Estimated by a model fitted to DFT

Within ML-estimated r2SCAN+rVV10, ThGe(100)/CaMg₂N₂(0001) (remark: this method failed a lab check: work of separation) is found to have an ideal work of separation (W_sep) of 1.29 J/m².
Within ML-estimated r2SCAN+rVV10, Cmcm Sr2Ta2O7(010) on Pnma CaZrO3(001) is found to have an ideal work of separation (W_sep) of 1.15 J/m².
Mo(110)/tetragonal YSi₂(103) was studied in ML-estimated r2SCAN+rVV10, where its ideal work of separation (W_sep) equals 3.58 J/m².
Within ML-estimated r2SCAN+rVV10, Pt(100)/Cu(110) is found to have an ideal work of separation (W_sep) of 3.95 J/m².
TaN(101̄0) [P6̄2m]/SrTl(110) was studied in ML-estimated r2SCAN+rVV10, where its ideal work of separation (W_sep) equals 2.47 J/m².
Pt(111)/FeSe₂(001) was studied in ML-estimated r2SCAN+rVV10 (remark: this method failed a lab check: work of separation), where its ideal work of separation (W_sep) equals 2.7 J/m².
Within ML-estimated r2SCAN+rVV10, Ca(110)/TiH₂(112) is found to have an ideal work of separation (W_sep) of 1.26 J/m².
Ti₅Te₄(110)/Ga₄GeO₈(001) was studied in ML-estimated r2SCAN+rVV10 (remark: this method failed a lab check: work of separation), where its ideal work of separation (W_sep) equals 0.99 J/m².
Pt₃Si(111̄)/NaCl(110) was studied in ML-estimated r2SCAN+rVV10 (remark: this method failed a lab check: work of separation), where its ideal work of separation (W_sep) equals 0.65 J/m².
Within ML-estimated r2SCAN+rVV10, VIr₃(110)/Ni₂Ge(100) is found to have an ideal work of separation (W_sep) of 4.55 J/m².
CuSe₂(010)/PtS₂(0001) was studied in ML-estimated r2SCAN+rVV10 (remark: this method failed a lab check: work of separation), where its ideal work of separation (W_sep) equals 0.27 J/m².
F-43m LuNiSb(110) on Pm-3m Ca3SnO(100) was studied in ML-estimated r2SCAN+rVV10, where its ideal work of separation (W_sep) equals 1.16 J/m².
Within ML-estimated r2SCAN+rVV10, β-W(110)/InGaAs₂(100) [zincblende (110)] (remark: this method failed a lab check: work of separation) is found to have an ideal work of separation (W_sep) of 2.89 J/m².
Within ML-estimated r2SCAN+rVV10, Ni₃Sn₄(201̄)/tetragonal PbTiO₃(100) (remark: this method failed a lab check: work of separation) is found to have an ideal work of separation (W_sep) of 0.92 J/m².
P63/mmc InGaO3(0001) on P63/mmc WSe2(0001) was studied in ML-estimated r2SCAN+rVV10, where its ideal work of separation (W_sep) equals 0.23 J/m².
Cu₂CdGeSe₄(001)/CaHCl(001) was studied in ML-estimated r2SCAN+rVV10, where its ideal work of separation (W_sep) equals 0.21 J/m².